Neural-network predictions (not first-principles results).

ML-r2SCAN run on NbSn on amorphous Al2O3 with 7 O/nm² between them (remark: a learned potential made the glass; this method failed a lab check) finished: effective work function = 4.94 eV
ML-r2SCAN run on Hf2SnO6 (Ibam) finished: hole mass = 2.23 m_e
ML-r2SCAN+rVV10 with HSE06 band edges run on F-43m AlP(100) on Pnma Cd2GeAs4(100) finished: valence offset (film less substrate) = -1.20 eV
ML-r2SCAN run on Rh2SnSb(110) slab (Pmc21) finished: surface energy = 1.30 J/m²
ML-r2SCAN+rVV10 run on C9H7Br2Te (Pca21) finished: formation energy = 0.02 eV per atom
ML-PBEsol run on ZnHfSb2 (I-42d), (110) surface finished: surface energy = 0.62 J/m²
ML-r2SCAN run on silicon(110) covered by TaNi2Ga, with Ti segregation finished: interface energy = 0.17 J/m²
ML-r2SCAN run on Mg3Ta6V9Cu4Ru (C2/m) finished: predicted band gap = 0.00 eV
ML-r2SCAN run on KBaCoWO6 (R3) finished: electronic permittivity by r2SCAN = 5.68
ML-r2SCAN+rVV10 run on Mg(0001) on WSi2(101) (molybdenum disilicide structure) (remark: this method failed a lab check) finished: work of separation = 2.13 J/m²
ML-r2SCAN with HSE06 band edges run on Ga2AsSb(001) covered by Pt3Si (remark: this method failed a lab check) finished: electron barrier = 0.21 eV
ML-HSE06 with spin–orbit coupling run on GaAs/Al0.625Ga0.375As0.8125P0.1875 on GaAs(001) (remark: this method failed a lab check) finished: electron barrier from the first layer into the second = 0.20 eV
ML-r2SCAN run on TlSbF6 (R-3m) finished: hole mass = 2.48 m_e
ML-r2SCAN run on PbCaCd2GeBi (P21/m) finished: shear modulus = 17.1 GPa
ML-r2SCAN run on Ti3H4F (C2/m) finished: predicted band gap = 0.00 eV
ML-r2SCAN with HSE06's shift run on melt-quenched amorphous silicon niobium oxide (Si0.61Nb0.39O2.195) (remark: a learned potential made the glass; this method failed a lab check) finished: predicted Tauc gap = 4.70 eV